Estimated by a model fitted to DFT

We ran ML-predicted r²SCAN+rVV10 on the interface between Sr(001) and SnO2-terminated BaSnO3(001) (remark: this method failed a lab check: a work of adhesion's change between two substrates) and found that its W_sep is 2.66 J/m².
We ran ML-predicted r²SCAN+rVV10 on Fm-3m Al(100) on Fm-3m YSe(100) and found that its W_sep is 1.64 J/m².
When hexagonal Ta2AlC(0001) on a cubic ZrW2(111) substrate is calculated with ML-predicted r²SCAN+rVV10, the W_sep is 6.7 J/m².
We ran ML-predicted r²SCAN+rVV10 on cubic TmTl(111) on a cubic Pd(100) substrate and found that its W_sep is 3.86 J/m².
We ran ML-predicted r²SCAN+rVV10 on hexagonal NbAu2(10-11) on an orthorhombic ZrO2(110) substrate (remark: this method failed a lab check: work of separation) and found that its W_sep is 1.9 J/m².
When cubic AlAs(100) on a trigonal MgBe2N2(10-11) substrate is calculated with ML-predicted r²SCAN+rVV10, the W_sep is 0.89 J/m².
When cubic Ti2C(110) on an orthorhombic BaPbO3(001) substrate is calculated with ML-predicted r²SCAN+rVV10 (remark: this method failed a lab check: work of separation), the W_sep is 5.76 J/m².
We ran ML-predicted r²SCAN+rVV10 on Pmmn Cu3Sn(100) on P63/mmc Tm(10-10) and found that its W_sep is 2.82 J/m².
We ran ML-predicted r²SCAN+rVV10 on hexagonal CdBr2(0001) on an orthorhombic MgTi2O5(001) substrate and found that its W_sep is 0.29 J/m².
We ran ML-predicted r²SCAN+rVV10 on cubic C(111) on a rhombohedral MnTiO3(0001) substrate and found that its W_sep is 1.31 J/m².
When P4/mmm FePt(001) on R-3c PrAlO3(01-12) is calculated with ML-predicted r²SCAN+rVV10 (remark: this method failed a lab check: work of separation), the W_sep is 2.11 J/m².
We ran ML-predicted r²SCAN+rVV10 on cubic BaS(100) on a tetragonal Ba2SnO4(001) substrate and found that its W_sep is 0.43 J/m².
When the interface between Na(110) and NaF(001) is calculated with ML-predicted r²SCAN+rVV10 (remark: this method failed a lab check: a work of adhesion's change between two substrates), the W_sep is 0.22 J/m².
When hexagonal HfB2(11-20) on a tetragonal CaGeN2(001) substrate is calculated with ML-predicted r²SCAN+rVV10 (remark: this method failed a lab check: work of separation), the W_sep is 3.48 J/m².
We ran ML-predicted r²SCAN+rVV10 on cubic NdPt2(111) on a cubic CdF2(110) substrate (remark: this method failed a lab check: work of separation) and found that its W_sep is 2.66 J/m².
We ran ML-predicted r²SCAN+rVV10 on Sr(001) on Y2SiO5(001) (X2 oxyorthosilicate structure) (remark: this method failed a lab check: a work of adhesion's change between two substrates) and found that its W_sep is 1.02 J/m².